Task: estimate the ML-r²SCAN result for the (110) surface of Zr3MoN6 (Cmc21) (from the bulk band edges).
Answer: VBM depth below vacuum 5.5 eV

Task: estimate the ML-r²SCAN result for the (100) face of GdNbO₄ (gadolinium orthoniobate) (I4₁/amd) (from the bulk band edges).
Answer: VBM depth below vacuum 8.0 eV

Task: estimate the ML-HSE06 result for the (101) C₁₄H₉ClN₂O₂ surface (P2₁) (from the bulk band edges).
Answer: VBM depth below vacuum 6.3 eV

Q: What does ML-r²SCAN give for the (110) face of NiP₂O₆ (nickel(II) metaphosphate) (C2/c) (from the bulk band edges)?
A: The VBM depth below vacuum is 7.8 eV.

Q: What does ML-r²SCAN give for the (201̄) La₄N₂O₃ surface (C2/m) (from the bulk band edges)?
A: The VBM depth below vacuum is 3.8 eV.

Task: estimate the ML-r²SCAN result for the (001) O₅PdTe₂ surface (Pbcn) (from the bulk band edges).
Answer: VBM depth below vacuum 4.8 eV

Q: What does ML-r²SCAN give for the (0001) surface of Ca3HfO5 (P63/mmc) (from the bulk band edges)?
A: The VBM depth below vacuum is 4.9 eV.

Q: What does ML-r²SCAN+rVV10 give for the (13-1) surface of Sn8Se7S (P-1) (from the bulk band edges)?
A: The VBM depth below vacuum is 4.9 eV.

Q: What does ML-r²SCAN give for the (110) O₅Si₂Sr surface (C2/c) (from the bulk band edges)?
A: The VBM depth below vacuum is 7.7 eV.

Q: What does ML-r²SCAN+rVV10 give for the (112) BiFO₂Sr surface (P4/nmm) (from the bulk band edges)?
A: The VBM depth below vacuum is 4.5 eV.

Q: What does ML-r²SCAN give for the (001) face of europium terbium sulfide EuTbS₃ (Pnma) (from the bulk band edges) (remark: 4f levels left out)?
A: The VBM depth below vacuum is 5.7 eV.

Task: estimate the ML-r²SCAN result for the (100) face of strontium yttrium selenide Sr₂Y₂Se₅ (Cmcm) (from the bulk band edges).
Answer: VBM depth below vacuum 5.0 eV

Task: estimate the ML-HSE06 result for the (100) surface of Ba(SGeN)2 (C2/c) (from the bulk band edges).
Answer: VBM depth below vacuum 5.5 eV

Q: What does ML-HSE06 give for the (110) surface of LaCr2Bi3O12 (Pnnm) (from the bulk band edges)?
A: The VBM depth below vacuum is 7.7 eV.

Q: What does ML-HSE06 give for the (100) zincblende magnesium monosulfide surface (from the bulk band edges)?
A: The VBM depth below vacuum is 6.7 eV.

Task: estimate the ML-r²SCAN+U result for the (013̄) face of magnesium indium iron oxide Mg₆In₄Fe₅O₂₀ (P1̄) (from the bulk band edges).
Answer: VBM depth below vacuum 5.6 eV